Surrogate-model predictions for known or invented materials (not calculations)

| Crystal | Symmetry | Method | Electron Frohlich coupling |
|---|---|---|---|
| Ba$_3$LiO$_6$Sb | R$\bar{3}$c | ML-r2SCAN | 2.40 |
| BBr$_2$O$_3$RbZn$_2$ | R32 | ML-r2SCAN | 2.82 |
| Rb2Zn3O4 | I4mm | ML-r2SCAN | 1.77 |
| Al3In4Sb2As2P3 | I-4 | ML-r2SCAN+rVV10 and r2SCAN | 0.124 |
| high-pressure orthorhombic iron tetraphosphide | - | ML-r2SCAN | 0.202 |
| GeNiS$_3$ | C2/m | ML-r2SCAN+rVV10 and r2SCAN | 0.230 |
| AuBaMgSb | F$\bar{4}$3m | ML-r2SCAN+rVV10 and r2SCAN | 0.327 |
| K$_3$Te$_3$Y | Imm2 | ML-r2SCAN+rVV10 and r2SCAN | 3.12 |
| GaO$_5$ScSr$_2$ | Imma | ML-r2SCAN | 2.21 |
| RbNa35P14H2Au8 | P21/c | ML-r2SCAN | 1.13 |
| Ca$_5$NiO$_6$ | C2/m | ML-r2SCAN | 6.4 |
| F$_6$InLiSr | P312 | ML-r2SCAN | 4.9 |
| BiLuO$_3$ | R3c | ML-r2SCAN | 2.23 |
| O$_5$SnSrZr | C2/c | ML-r2SCAN | 2.50 |
| Rb2LiAl3F12 | R-3m, #166 | ML-r2SCAN | 5.5 |
| CdHK$_2$SbSe$_4$ | C2 | ML-r2SCAN | 2.15 |